ML estimates for materials that may not exist (not simulated directly).

CrNaCsO4 in P2_1/m, monoclinic
functional: ML-HSE
estimated band gap with SOC: 4.53 eV